# Predictions of a model fitted to DFT for materials that may not exist (not calculations)

Sr₆InPdRh in Cccm by ML-r2SCAN+rVV10 → predicted E_g 0.00 eV